Estimated by a model fitted to DFT

hexagonal MgB2 (10-11)/cubic Pd13Te3 (111) stack
functional: ML-estimated r2SCAN+rVV10
interfacial work of separation: 3.1 J/m2

cubic Nb (110)/cubic Y3Al5O12 (110) stack
functional: ML-estimated r2SCAN+rVV10
remark: this method failed a lab check: work of separation
interfacial work of separation: 2.12 J/m2

orthorhombic ZrGe2 (001)/tetragonal CuAu (101) stack
functional: ML-estimated r2SCAN+rVV10
interfacial work of separation: 2.11 J/m2

orthorhombic MgB4 (001)/orthorhombic BaPdS2 (010) stack
functional: ML-estimated r2SCAN+rVV10
interfacial work of separation: 1.25 J/m2

cubic Mo3Ga (111)/orthorhombic VB (111) stack
functional: ML-estimated r2SCAN+rVV10
interfacial work of separation: 4.64 J/m2

cubic Rh (111)/rhombohedral NaHoS2 (10-14) stack
functional: ML-estimated r2SCAN+rVV10
remark: this method failed a lab check: work of separation
interfacial work of separation: 1.55 J/m2

hexagonal Zr (0001)/rhombohedral Ni3Se2 (10-11) stack
functional: ML-estimated r2SCAN+rVV10
interfacial work of separation: 3.11 J/m2

orthorhombic Hf3AlN (001)/orthorhombic CaTi2O4 (001) stack
functional: ML-estimated r2SCAN+rVV10
interfacial work of separation: 2.41 J/m2

cubic Al (100)/orthorhombic Nb3B4 (001) stack
functional: ML-estimated r2SCAN+rVV10
interfacial work of separation: 3.93 J/m2

orthorhombic InOF (101)/cubic CuI (110) stack
functional: ML-estimated r2SCAN+rVV10
interfacial work of separation: 0.39 J/m2

cubic Cu (110)/tetragonal AlInP2 (112) [zincblende (110)] stack
functional: ML-estimated r2SCAN+rVV10
remark: this method failed a lab check: work of separation
interfacial work of separation: 1.87 J/m2

Ce (001) on PdCoO2 (01−12)
functional: ML-estimated r2SCAN+rVV10
remark: this method has passed no lab check, and failed one on pairs that react
interfacial work of separation: 3.73 J/m2

hexagonal Ti2AlC (0001)/orthorhombic Cu3Al (100) stack
functional: ML-estimated r2SCAN+rVV10
interfacial work of separation: 4.16 J/m2

trigonal MgAl2C2 (10-11)/orthorhombic SrCaSn (001) stack
functional: ML-estimated r2SCAN+rVV10
interfacial work of separation: 0.93 J/m2

tetragonal V3S (110)/hexagonal MoP (10-10) stack
functional: ML-estimated r2SCAN+rVV10
interfacial work of separation: 3.58 J/m2

cubic SrHg (100)/cubic TiCoSb (110) stack
functional: ML-estimated r2SCAN+rVV10
remark: this method failed a lab check: work of separation
interfacial work of separation: 1.88 J/m2

orthorhombic Ir3Si4 (100)/cubic TmAu (100) stack
functional: ML-estimated r2SCAN+rVV10
interfacial work of separation: 3.66 J/m2

hexagonal NbN (10-12)/cubic MgAl2O4 (100) stack
functional: ML-estimated r2SCAN+rVV10
remark: this method failed a lab check: work of separation
interfacial work of separation: 3.69 J/m2

cubic AcH2 (111)/cubic PdAs2 (111) stack
functional: ML-estimated r2SCAN+rVV10
interfacial work of separation: 2.7 J/m2

tetragonal NbP (001)/orthorhombic CrB (111) stack
functional: ML-estimated r2SCAN+rVV10
interfacial work of separation: 4.74 J/m2

cubic CdS (111)B/rhombohedral Ge4As2Te7 (0001) stack
functional: ML-estimated r2SCAN+rVV10
interfacial work of separation: 0.37 J/m2

cubic YAg (111)/cubic Ti3AlN (111) stack
functional: ML-estimated r2SCAN+rVV10
interfacial work of separation: 2.65 J/m2

cubic ThTe (110)/monoclinic Sr2B2O5 (001) stack
functional: ML-estimated r2SCAN+rVV10
remark: this method failed a lab check: work of separation
interfacial work of separation: 1.33 J/m2

Fm-3m Ar(111) on C2/m In2Ge2O7(010)
functional: ML-estimated r2SCAN+rVV10
interfacial work of separation: 0.17 J/m2